Formula  Symmetry  System  Method  Remark  Result
AgNiAuGa  F-43m  -  ML-r2SCAN meta-GGA  -  intraband plasma frequency 7.29 eV
β-AlxIn1−xGaO3 (x = 0.5)–β-Ga2O3 heterointerface, pseudomorphic on β-Al1.5In0.5O3(−201)  -  -  an ML model of a dielectric-dependent hybrid+SOC  this method failed a lab check  conduction band offset ΔEc (positive if lower in the first layer) -0.14 eV
Pb(111) on In2O3(11−20) (corundum structure)  -  -  ML-r2SCAN+rVV10  this method failed a lab check  W_sep 0.82 J/m²
InxAl1−xAs (x = 0.5)–In0.5Al0.375Ga0.125As heterointerface, pseudomorphic on InP(001)  -  -  ML-HSE06+SOC  this method failed a lab check  valence band offset ΔEv (positive if lower in the second layer) -0.08 eV
In0.4375Ga0.5625As0.0625P0.9375/GaAs0.8125Sb0.1875 on GaAs(001)  -  -  ML-HSE06+SOC  this method failed a lab check  valence band offset ΔEv (positive if lower in the second layer) -0.71 eV
TaC(100)/1L WSi2N4 contact  -  -  ML-r2SCAN+rVV10 with HSE06 band edges  this method failed a lab check  Schottky barrier Φn 0.39 eV
Y3CuAl5  P-62m, #189  Y_Cu + Cu_Y antisite pair, charge: 0  ML-r2SCAN meta-GGA  -  ΔE for site exchange of a nearby atom pair 2.76 eV
amorphous Zn52Mg26Ge12Mo10 oxide  -  -  ML-r2SCAN+rVV10  a learned potential made the glass  E_form -2.05 eV atom⁻¹